Neural-network predictions (not simulated directly).

Calculations on SrMg2(PO4)2 [R-3] with ML-r2SCAN meta-GGA yield a static dielectric constant of 11.9.
Calculations on KNbO2NH [R-3] with ML-r2SCAN meta-GGA yield a static dielectric constant of 13.1.
Calculations on ordered Na0.5Li1.5MnF4 [P-1] with ML-r2SCAN meta-GGA yield a static dielectric constant of 8.2.
With ML-r²SCAN and PBEsol+U, we obtain for the silver yttrium selenide AgYSe2 [R3m] a static dielectric constant of 15.3.
Calculations on KCuThSe2S [Cmcm] with ML-r²SCAN and r²SCAN+rVV10 yield a static dielectric constant of 11.8.
With ML-r²SCANh, we obtain for the barium tantalum selenide BaTa2Se6 [Pbam] a static dielectric constant of 26.4.
With ML-r²SCANh, we obtain for Cd2SnSiAs4 [I-4] a static dielectric constant of 14.3.
Calculations on ordered MgW0.5Mo0.5N2 [P-6m2] with ML-r²SCANh yield a static dielectric constant of 14.9.